ML estimates for possibly hypothetical materials:

orthorhombic CuPTa (#62), (013) face by ML-DFT (r2SCAN) → surface energy 1.36 J/m2